- a-(HfO2)0.621(Al2O3)0.234(P2O5)0.145: ML-r2SCAN+rVV10 (remark: a learned potential made the glass) formation energy -3.28 eV/atom
- amorphous Fe23Te68Se9: ML-r2SCAN+rVV10 (remark: a learned potential made the glass) formation energy -0.01 eV/atom
- amorphous Si68B32 oxynitride with 23% N: ML-r2SCAN+rVV10 (remark: a learned potential made the glass) formation energy -2.34 eV/atom
- a-Ge12Sb18Se70: ML-r2SCAN+rVV10 (remark: a learned potential made the glass) formation energy -0.14 eV/atom
- melt-quenched amorphous lanthanum titanium oxide (La$_{0.84}$Ti$_{0.16}$O$_{1.58}$): ML-r2SCAN+rVV10 (remark: a learned potential made the glass) formation energy -3.67 eV/atom
- a-(Y2O3)0.88(Nb2O5)0.12: ML-r2SCAN+rVV10 (remark: a learned potential made the glass) formation energy -3.71 eV/atom
- a-Ge26Si13Se61: ML-r2SCAN+rVV10 (remark: a learned potential made the glass) formation energy -0.26 eV/atom
- amorphous Ga47Te34Se19: ML-r2SCAN+rVV10 (remark: a learned potential made the glass) formation energy -0.38 eV/atom
- a-(ZrO2)0.492(La2O3)0.117(HfO2)0.212(TiO2)0.179: ML-r2SCAN+rVV10 (remark: a learned potential made the glass) formation energy -3.68 eV/atom
- amorphous Ni46Mg44La10 oxide: ML-r2SCAN+rVV10 (remark: a learned potential made the glass) formation energy -2.36 eV/atom
- a-Nb30Si51H19 (2.152 g/cm3): ML-r2SCAN+rVV10 (remark: a learned potential made the glass) formation energy -0.01 eV/atom
- a-(HfO2)0.678(ZrO2)0.23(Ta2O5)0.077(La2O3)0.016: ML-r2SCAN+rVV10 (remark: a learned potential made the glass) formation energy -3.62 eV/atom
- a-Pb35C50N15 (2.489 g/cm3): ML-r2SCAN+rVV10 (remark: a learned potential made the glass) formation energy 0.11 eV/atom
- a-Ga13Ge28Se59: ML-r2SCAN+rVV10 (remark: a learned potential made the glass) formation energy -0.31 eV/atom
- amorphous Si60Mo40 at 2.442 g/cm³: ML-r2SCAN+rVV10 (remark: a learned potential made the glass) formation energy 0.05 eV/atom
- a-(CaO)0.449(HfO2)0.385(Al2O3)0.07(TiO2)0.096: ML-r2SCAN+rVV10 (remark: a learned potential made the glass) formation energy -3.48 eV/atom
- a-(SiO2)0.75(La2O3)0.169(B2O3)0.081: ML-r2SCAN+rVV10 (remark: a learned potential made the glass) formation energy -3.16 eV/atom
- a-(HfO2)0.53(BaO)0.39(TiO2)0.08: ML-r2SCAN+rVV10 (remark: a learned potential made the glass) formation energy -3.55 eV/atom
- amorphous Ca88Y12 oxide: ML-r2SCAN+rVV10 (remark: a learned potential made the glass) formation energy -3.06 eV/atom
- amorphous Sn46In29Al25 oxide: ML-r2SCAN+rVV10 (remark: a learned potential made the glass) formation energy -2.09 eV/atom
- a-(TiO2)0.564(GeO2)0.41(Ta2O5)0.026: ML-r2SCAN+rVV10 (remark: a learned potential made the glass) formation energy -2.63 eV/atom
- amorphous Fe77Ti12Ni11: ML-DFT (r2SCAN) (remark: a learned potential made the glass) formation energy 0.05 eV/atom
- a-Si0.77K0.23O0.554N0.734: ML-r2SCAN+rVV10 (remark: a learned potential made the glass) formation energy -1.77 eV/atom
- a-(Ta2O5)0.87(Nb2O5)0.13: ML-r2SCAN+rVV10 (remark: a learned potential made the glass) formation energy -3.01 eV/atom
- amorphous Zn55Zr25Ni20 oxide: ML-r2SCAN+rVV10 (remark: a learned potential made the glass) formation energy -2.26 eV/atom
- amorphous In64Mg28Ge8 oxide: ML-r2SCAN+rVV10 (remark: a learned potential made the glass) formation energy -2.03 eV/atom
- amorphous Y63Al35Mo2 oxide: ML-r2SCAN+rVV10 (remark: a learned potential made the glass) formation energy -3.61 eV/atom
- a-(SiO2)0.837(BaO)0.143(Y2O3)0.02: ML-r2SCAN+rVV10 (remark: a learned potential made the glass) formation energy -3.08 eV/atom
- amorphous Si57Nb32Sr11 oxide: ML-r2SCAN+rVV10 (remark: a learned potential made the glass) formation energy -2.97 eV/atom
- amorphous Zr43Hf33Al24 oxide: ML-r2SCAN+rVV10 (remark: a learned potential made the glass) formation energy -3.59 eV/atom
- amorphous Ta75Si10Bi11Ti4 oxide: ML-r2SCAN+rVV10 (remark: a learned potential made the glass) formation energy -2.90 eV/atom
- a-Si5Sb7Te50S38: ML-r2SCAN+rVV10 (remark: a learned potential made the glass) formation energy -0.04 eV/atom